Surrogate-model predictions

With ML-predicted HSE06, we obtain for the first-neighbour pair formed by one N atom in place of a host Ge atom and one F atom in an interstitial position in germanium (remark: shallow levels aren't counted) a transition level above valence band (0/-2) of 0.75 eV.